Approximate values from a learned model (not calculations):

compound	space group	case	functional	remark	result
BGa2As3	Cc	-	ML-r2SCAN	-	r2SCAN electronic dielectric constant 11.6
Hf9Ta15Ti6Ir6Au4	R32, #155	-	ML-r2SCAN	-	elastic shear modulus 94 GPa
BaSr3	P4/mmm	-	ML-r2SCAN	-	heat of formation 0.02 eV atom⁻¹
NdBi3Mo7W7S27O7	P-1, #2	-	ML-r2SCAN and r2SCAN+rVV10	-	static dielectric constant ε0 16.0
RbNd2OsO6	P21/c	-	ML-r2SCAN	without LO-TO splitting	highest phonon wavenumber at q = 0 (without LO–TO splitting) 726 cm⁻¹
CaRh on amorphous Al2O3	-	-	ML-r2SCAN	a learned potential made the glass	work of separation W_sep without relaxation 2.16 J m⁻²
LaOI	P4/nmm	(001) surface	ML-r2SCAN+rVV10	-	surface energy 0.12 J m⁻²
BiTaO4	Pnna	at 300 K	ML-r2SCAN	-	isotopically pure κph 3.3 W/(m·K)
Ta(110) bonded to Si2N2O(010) (sinoite type)	-	-	ML-r2SCAN+rVV10 with HSE06 band edges	-	n-type barrier height 3.69 eV
amorphous Si22Ge9Bi69	-	-	an ML model of a learned potential	-	mass per unit volume 5.37 g/cc
rhombohedral perovskite praseodymium aluminate	-	-	ML-r2SCAN, quasi-harmonic to first order	-	mean linear thermal expansion coefficient at 300 K from r2SCAN 7.8 ppm/K
NaAgAl2O4 (sodium silver aluminum oxide)	P-1, #2	-	ML-r2SCANh	-	electronic contribution to the dielectric constant 3.44